# Properties predicted by machine learning for real and hypothetical materials (not calculations)

Task: estimate the ML-r²SCAN+rVV10 with HSE06 band edges result for α-GaGeTe (0001) covered by cubic RuAl (100) (remark: this method failed a lab check).
Answer: n-SBH 0.50 eV

Task: estimate the ML-r²SCAN+rVV10 with HSE06 band edges result for anti-Ruddlesden-Popper Ca4P2O (001) covered by monoclinic TaSb2 (001) (remark: this method failed a lab check).
Answer: n-SBH 0.47 eV